| Formula | Space group | System | Functional | Vacuum work function [eV] |
|---|---|---|---|---|
| VHf9N12 | P2/m | (310) surface | ML-r²SCAN | 2.7 |
| Li4CaC18As | P3m1 | (0001) surface | ML-r²SCAN | 3.3 |
| LiGa4Pt3 | I4/mmm | (105) slab | ML-r²SCAN | 4.2 |
| Ce5Ru3Al2 | R3 | (13-41) surface | ML-r²SCAN | 3.0 |
| In8S | C2/m | (001) slab | ML-r²SCAN+rVV10 | 4.1 |
| Zr3Ta2W4 | R-3m | (10-17) surface | ML-r²SCAN | 3.8 |
| ErBeAsSe | P4/nmm | (102) slab | ML-r²SCAN | 4.2 |
| Nb3CdN | Pm-3m | (110) slab | ML-r²SCAN | 3.7 |
| Mg2Ni6N | Fm-3m | (001) slab | ML-r²SCAN | 4.5 |
| Pd6Au5Sb | Immm | (123) slab | ML-r²SCAN | 5.0 |
| Y4CuTe2Se | P2/m | (100) surface | ML-r²SCAN+D4 | 3.8 |
| Rh | Fm-3m | (331) surface | ML-r²SCAN | 4.8 |
| V2Mo3 | R-3m | (01-15) slab | ML-r²SCAN | 4.4 |
| Mn3C2N | R-3m | (01-18) slab | ML-r²SCAN | 4.2 |
| OSi2 | Fm-3m | (210) slab | ML-r²SCAN | 4.6 |
| LiRhBi2 | P-3m1 | (20-21) slab | ML-r²SCAN | 3.8 |